Approximate values: calculated results with some random noise added.

For the As-doped a-Pt0.50Si0.50/Si contact (sample 2, dopant on Si site 4 in plane 2, with 4 Si neighbors), the approximate r2SCAN (Ansatz, on VASP's structure, spin orbit: False) shift of the electron barrier is about -0.45 eV.
With approximate r2SCAN+rVV10 with HSE06 band edges, the electron barrier from the lower sheet into the upper for a vertical BiBrTe/arsenene heterostructure of monolayers is about -0.62 eV.
Method: approximate HSE06 + SOC; property: electron barrier from the first layer into the second; structure: the interface of Si with Si0.625Ge0.34375Sn0.03125 on a (001) Si substrate; value: about 0.22 eV.
The predicted work of separation for R-3m RbDyO2(0001)/Pnma Ca3AsN(110), using approximate r2SCAN+rVV10, is 0.10 J/m².
Note that the approximate PBE0 binding energy (positive if they attract) (Ti_Al(-1) + Zn_Al(-1) → Ti_Al–Zn_Al(-2)) for Ti on Al's site next to Zn on Al's site in alpha-Al2O3 (R-3c) is -0.30 eV.
Estimated segregation energy per defect for the W Σ5(310) grain boundary with O at interstitial site 1 (approximate r2SCAN (Ansatz, on a learned potential's structure, mesh ang: 24, spin orbit: True)): about -3.3 eV.
